Surrogate-model predictions

## Cmcm Pd3S(001) on I4/mmm Y2BiO2(101)
estimated r2SCAN+rVV10 results
work of separation per unit area: 1.84 J/m²

## bcc Li (111) deposited on α-SnWO4 (010)
estimated r2SCAN+rVV10 results
remark: this method failed a lab check: work of separation
work of separation per unit area: 2.16 J/m²

## trigonal Co2AlSi2 (01-11) deposited on tetragonal RbN3 (001)
estimated r2SCAN+rVV10 results
remark: this method failed a lab check: work of separation
work of separation per unit area: 0.72 J/m²

## Fddd TiSi2(010) on P-421m BaSe3(100)
estimated r2SCAN+rVV10 results
remark: this method failed a lab check: work of separation
work of separation per unit area: 1.56 J/m²

## hexagonal Mg (0001) deposited on CrB-type NiB (010)
estimated r2SCAN+rVV10 results
work of separation per unit area: 2.51 J/m²

## P63/mmc Zr3Al3C5(0001) on Cmcm Pd3S(001)
estimated r2SCAN+rVV10 results
work of separation per unit area: 3.33 J/m²

## L12 ThRh3 (100) deposited on cubic VN (100)
estimated r2SCAN+rVV10 results
work of separation per unit area: 3.64 J/m²

## Cu3Au(111) on C-ended Ti3AlC(111) (antiperovskite structure)
estimated r2SCAN+rVV10 results
remark: this method has passed no lab check, and failed one on pairs that react
interface separation energy: 3.04 J/m²

## cubic BaMoO3 (100) deposited on orthorhombic SrHfO3 (001)
estimated r2SCAN+rVV10 results
remark: this method failed a lab check: work of separation
work of separation per unit area: 1.57 J/m²

## orthorhombic HfSi (001) deposited on tetragonal CuInS2 (101)
estimated r2SCAN+rVV10 results
remark: this method failed a lab check: work of separation
work of separation per unit area: 1.45 J/m²

## P6/mmm AlB2(10-12) on Fm-3m Au(110)
estimated r2SCAN+rVV10 results
work of separation per unit area: 2.67 J/m²

## rutile CoF2 (100) deposited on monoclinic HgCdO2 (100)
estimated r2SCAN+rVV10 results
work of separation per unit area: 0.83 J/m²

## P63/mmc Re(0001) on Fm-3m BaO(100)
estimated r2SCAN+rVV10 results
remark: this method failed a lab check: work of separation
work of separation per unit area: 1.08 J/m²

## Cmcm CaAg(010) on Fm-3m TaN(100)
estimated r2SCAN+rVV10 results
work of separation per unit area: 1.24 J/m²

## Im-3m Fe(110) on Cmcm Nb2B3(010)
estimated r2SCAN+rVV10 results
work of separation per unit area: 4.51 J/m²

## cubic ScAs (100) deposited on bcc K (110)
estimated r2SCAN+rVV10 results
work of separation per unit area: 0.67 J/m²

## rock-salt LaBi (100) deposited on tetragonal Ba2SnO4 (001)
estimated r2SCAN+rVV10 results
remark: this method failed a lab check: work of separation
work of separation per unit area: 0.58 J/m²

## orthorhombic Pb2OClF (010) deposited on tetragonal BaZrN2 (001)
estimated r2SCAN+rVV10 results
work of separation per unit area: 0.43 J/m²

## TaN (10-10) [P-6m2] deposited on rock-salt ThSe (100)
estimated r2SCAN+rVV10 results
work of separation per unit area: 2.33 J/m²

## orthorhombic RuGa2 (001) deposited on rhombohedral FeBO3 (0001)
estimated r2SCAN+rVV10 results
work of separation per unit area: 1.57 J/m²

## Fm-3m ThO2(111) on F-43m ZnSe(111)A
estimated r2SCAN+rVV10 results
work of separation per unit area: 0.88 J/m²

## Fm-3m NdTe(100) on Fm-3m PmPo(100)
estimated r2SCAN+rVV10 results
work of separation per unit area: 1.48 J/m²

## β-Ta2N (0001) deposited on fcc Pd (110)
estimated r2SCAN+rVV10 results
work of separation per unit area: 5.5 J/m²

## hexagonal CdSe (10-10) deposited on orthorhombic RuGa2 (010)
estimated r2SCAN+rVV10 results
work of separation per unit area: 1.37 J/m²